ScTa3Co2O12 [Ibam]; ML-r2SCAN+U+rVV10 (remark: without LO-TO splitting); highest optical phonon frequency at Γ 902 cm-1
triclinic AgMg(MnO3)2 [P-1, triclinic]; ML-DFT-r2SCAN (remark: without LO-TO splitting); highest optical phonon frequency at Γ 674 cm-1
SrZrTeO6 [P-31c]; ML-DFT-r2SCAN (remark: without LO-TO splitting); highest optical phonon frequency at Γ 699 cm-1
orthorhombic EuHoCuS3 [Cmcm, orthorhombic]; ML-PBEsol+U (remark: without LO-TO splitting); highest optical phonon frequency at Γ 307 cm-1
SrHgAs4F24 [Ibam]; ML-PBEsol+U (remark: without LO-TO splitting); highest optical phonon frequency at Γ 765 cm-1
monoclinic In15BiAs7P3Se12 [C2/c, monoclinic]; ML-DFT-r2SCAN (remark: without LO-TO splitting); highest optical phonon frequency at Γ 340 cm-1
orthorhombic SrClBr [Pnma, orthorhombic]; ML-r2SCAN+rVV10 (remark: without LO-TO splitting); highest optical phonon frequency at Γ 198 cm-1
Ag3InHfO5 [P21/m]; ML-DFT-r2SCAN (remark: without LO-TO splitting); highest optical phonon frequency at Γ 679 cm-1
triclinic NaScSiO4 [P-1, triclinic]; ML-r2SCAN+rVV10 (remark: without LO-TO splitting); highest optical phonon frequency at Γ 1022 cm-1
triclinic Li2V(SO4)F3 [P-1, triclinic]; ML-r2SCAN+U (remark: without LO-TO splitting); highest optical phonon frequency at Γ 1158 cm-1
orthorhombic NiNb10O15 [Pmna, orthorhombic]; ML-r2SCAN+U (remark: without LO-TO splitting); highest optical phonon frequency at Γ 708 cm-1
cubic SrLaF7 [Pa-3, cubic]; ML-DFT-r2SCAN (remark: without LO-TO splitting); highest optical phonon frequency at Γ 451 cm-1
tetragonal TlYTe4 [P4/nbm, tetragonal]; ML-DFT-r2SCAN (remark: without LO-TO splitting); highest optical phonon frequency at Γ 182 cm-1
LiSr2(HfN2)Br3 [Fd-3m]; ML-DFT-r2SCAN (remark: without LO-TO splitting); highest optical phonon frequency at Γ 756 cm-1
monoclinic Nd2CuGe2O8 [Cm, monoclinic]; ML-r2SCAN+U (remark: without LO-TO splitting); highest optical phonon frequency at Γ 829 cm-1
rhombohedral CdInHfO [R3m, rhombohedral]; ML-HSEsol (remark: without LO-TO splitting); highest optical phonon frequency at Γ 462 cm-1
rhombohedral MnGeTe2 [R-3m, rhombohedral]; ML-r2SCAN+rVV10 (remark: without LO-TO splitting); highest optical phonon frequency at Γ 170 cm-1
monoclinic Y2SrZrO6 [P2_1/c, monoclinic]; ML-DFT-HSE06 (remark: without LO-TO splitting); highest optical phonon frequency at Γ 702 cm-1
C13H12N4O [P21]; ML-r2SCAN+rVV10 (remark: without LO-TO splitting); highest optical phonon frequency at Γ 3316 cm-1
triclinic NiV2O6 [P-1, triclinic]; ML-r2SCAN+U (remark: without LO-TO splitting); highest optical phonon frequency at Γ 950 cm-1
rhombohedral LiBaH3 [R-3m, rhombohedral]; ML-DFT-r2SCAN (remark: without LO-TO splitting); highest optical phonon frequency at Γ 1158 cm-1
orthorhombic HfPbS3 [Pnma, orthorhombic]; ML-HSE06+D3 (remark: without LO-TO splitting); highest optical phonon frequency at Γ 358 cm-1
triclinic Ca2InS4 [P-1, triclinic]; ML-r2SCAN+rVV10 (remark: without LO-TO splitting); highest optical phonon frequency at Γ 413 cm-1
triclinic In3(AsF6)F6 [P-1, triclinic]; ML-DFT-r2SCAN (remark: without LO-TO splitting); highest optical phonon frequency at Γ 627 cm-1
monoclinic Zn2SnO4 [P2_1, monoclinic]; ML-r2SCAN0 (remark: without LO-TO splitting); highest optical phonon frequency at Γ 698 cm-1
cubic C2H4N12 [I-43m, cubic]; ML-DFT-r2SCAN (remark: without LO-TO splitting); highest optical phonon frequency at Γ 3359 cm-1
tetragonal Ti12FeN8 [P4/mmm, tetragonal]; ML-DFT-r2SCAN (remark: without LO-TO splitting); highest optical phonon frequency at Γ 650 cm-1
trigonal Hg2SbO2(AsO4) [P-3m1, trigonal]; ML-DFT-r2SCAN (remark: without LO-TO splitting); highest optical phonon frequency at Γ 861 cm-1
triclinic K2Nb2Sb3AsO16 [P1, triclinic]; ML-DFT-r2SCAN (remark: without LO-TO splitting); highest optical phonon frequency at Γ 901 cm-1
monoclinic Ni3TiO5 [Cm, monoclinic]; ML-PBEsol+U (remark: without LO-TO splitting); highest optical phonon frequency at Γ 675 cm-1
SrCuF4 [Cmc21]; ML-DFT-r2SCAN (remark: without LO-TO splitting); highest optical phonon frequency at Γ 520 cm-1
orthorhombic VMn2Co3 [Cmmm, orthorhombic]; ML-DFT-r2SCAN (remark: without LO-TO splitting); highest optical phonon frequency at Γ 316 cm-1